hexagonal WB2(0001) covered by C15 NdMg2(100) / ML-r2SCAN+rVV10 (remark: this method failed a lab check) / work of separation: 3.36 J/m²
CaInGeN3 (C2221), (310) surface / ML-r2SCAN+rVV10 / ionization potential: 4.49 eV
SnCaO3 (R-3) / ML-r²SCAN / static dielectric constant: 10.3
C23H19N3S2 (#5), (221) facet / ML-r²SCAN / surface energy: 0.06 J/m2
RbIn2 (#227), (210) facet / ML-r2SCAN+rVV10 / work function: 2.71 eV
AcGaN2 (#181) / ML-r²SCAN / estimated band gap: 1.83 eV
trigonal BeF2(10-11)/cubic SrTiO3(110) / ML-r2SCAN+rVV10 with HSE06 band edges / valence offset (film less substrate): -3.84 eV
YMgAuGa (#216), (110) facet / ML-r²SCAN / work function: 3.71 eV